{"formula": "Mo3Co(110)", "sg": "#225", "xc": "ML-RPBE", "RPBE adsorption energy of OH [eV]": -0.99}
{"formula": "glassy lanthanum germanium oxynitride (La0.55Ge0.45O1.011N0.476)", "xc": "an ML model of a learned potential", "mass density [g/cm³]": 5.43}
{"formula": "YPd3 (100) [Pm-3m]/BP (100) [F-43m]", "xc": "ML-r2SCAN+rVV10 with HSE06 band edges", "remark": "this method failed a lab check", "Schottky barrier to the conduction band [eV]": 1.26}
{"formula": "CsSnBi(001)", "sg": "#115", "case": "from the bulk band edges", "xc": "ML-r2SCAN+rVV10", "valence band maximum below the vacuum level [eV]": 2.68}
{"formula": "Zn (0001)–ML WSSe (S side down) interface", "xc": "ML-r2SCAN+rVV10", "Wad (unrelaxed) [J/m2]": 0.45}
{"formula": "Mn solute in Cu at 850 K", "xc": "ML-r²SCAN", "grain boundary segregation free energy [eV]": -0.23}
{"formula": "Zr2B2P", "sg": "#166", "xc": "ML-GGA-PBEsol", "ρ(300 K) [μΩ cm]": 10.0}
{"formula": "NaCuZrSeS2(001)", "sg": "#63", "xc": "an ML model of the study of adsorption in HSE06 (starting from r2SCAN+rVV10's structures)", "HSE06 adsorption energy of CO [eV]": -0.60}
{"formula": "Sn12Te9SeS2", "sg": "#7", "case": "temperature: 300", "xc": "ML-r2SCAN+rVV10", "κL (avg., isotopically pure, 300 K, r2SCAN-BTE) [W/mK]": 0.94}
{"formula": "ZnGaON", "sg": "Pca21", "case": "Sn on Ga's site", "xc": "ML-HSE", "remark": "further charges may be stable", "(0/+1) thermodynamic transition level above the valence band edge [eV]": 2.68}
{"formula": "CsInTiSe3", "sg": "#63", "case": "vacancy on the In sublattice", "xc": "ML-DD-RSH-CAM", "remark": "further charges may be stable", "(-1/0) thermodynamic transition level above the valence band edge [eV]": 0.17}
{"formula": "MoSi2/diamond (110) Schottky contact", "xc": "ML-r²SCAN", "interfacial energy γ [J/m2]": 4.48}
{"formula": "glassy Ti0.54La0.4Ge0.06O1.8", "xc": "ML-r²SCAN", "remark": "a learned potential made the glass", "static relative permittivity εr": 24.1}
{"formula": "Zn4HfN4", "sg": "#12", "case": "neutral vacancy on the Zn sublattice, Zn-rich growth conditions", "xc": "ML-r²SCAN", "formation energy [eV]": 2.35}
{"formula": "HfSi/GaN (0001) Schottky contact", "xc": "ML-r²SCAN", "interfacial energy γ [J/m2]": 0.38}
{"formula": "Hg0.5Zn0.5S/Si0.75Ge0.25 on Ge(110)", "xc": "ML-HSE06 with spin–orbit coupling", "remark": "this method failed a lab check", "CBM of Si0.75Ge0.25 relative to Hg0.5Zn0.5S [eV]": 0.50}
{"formula": "AgBi3Te5(10-1)", "sg": "#12", "xc": "ML-r²SCAN", "γ_surf [J/m2]": 0.21}
{"formula": "TiAl (101)/Hf-terminated HfB2 (0001) (aluminium diboride structure)", "xc": "ML-r2SCAN+rVV10", "remark": "this method failed a lab check", "work of separation (WoS) [J/m2]": 4.11}
{"formula": "CsInGe2Br6(11-23)", "sg": "#146", "xc": "ML-r2SCAN+rVV10", "valence band maximum below the vacuum level [eV]": 5.44}
{"formula": "LiIn2VN4", "sg": "Fmm2", "xc": "ML-r²SCAN", "estimated band gap [eV]": 1.57}
{"formula": "Sr2Ag2In", "sg": "P-6m2", "xc": "ML-r²SCAN", "plasma frequency [eV]": 3.96}
{"formula": "LiPb (10-11) [R-3m] deposited on C (100) [Fd-3m], fit 3", "xc": "ML-r2SCAN+rVV10", "remark": "this method failed a lab check", "work of interfacial separation [J/m2]": 2.45}
{"formula": "Th5RuBi3", "sg": "#193", "xc": "ML-r²SCAN", "formation energy [eV/atom]": -0.61}
{"formula": "Cu2NiIn(111)", "sg": "#225", "xc": "an ML model of the study of adsorption in HSE06 (starting from r2SCAN's structures)", "HSE06 adsorption energy of O [eV]": 0.85}